According to ML-r2SCAN, IrPd12Pt3 (P4/mmm) has an interband ε2 (0.75 eV) of 82. At the ML-r2SCAN level, TiRh3Ge2 (P63/mmc) shows an interband ε2 (0.75 eV) of 30.0. At the ML-r2SCAN level, CuGaGe13Si17 (Pm) shows an interband ε2 (0.75 eV) of 3.01. At the ML-r2SCAN level, monoclinic strontium tin germanide Sr4Sn5Ge2 (P2/m, no. 10) shows an interband ε2 (0.75 eV) of 35.0. At the ML-r2SCAN level, orthorhombic Y2CuSb2Pt9N (Pmmm, no. 47) shows an interband ε2 (0.75 eV) of 49.3. At the ML-r2SCAN level, cubic Y8Al3V12Ir2W3 (F-43m, no. 216) shows an interband ε2 (0.75 eV) of 53. At the ML-r2SCAN level, Cr2WGa6 (P4mm) shows an interband ε2 (0.75 eV) of 23.3. At the ML-r2SCAN level, tetragonal Sc4AgTe2Pd4 (P-4m2, no. 115) shows an interband ε2 (0.75 eV) of 20.8. At the ML-r2SCAN level, monoclinic La4Pd2Cu5 intermetallic (P2/m, no. 10) shows an interband ε2 (0.75 eV) of 51. At the ML-r2SCAN level, Ac8HfGaNiRh6 (Pmm2) shows an interband ε2 (0.75 eV) of 41.4. According to ML-r²SCAN+rVV10, Mg4BeHg3Se4 (I4/mmm) has an interband ε2 (0.75 eV) of 1.93. According to ML-r2SCAN, orthorhombic SrCuAl4 intermetallic (Pmma, no. 51) has an interband ε2 (0.75 eV) of 35.1.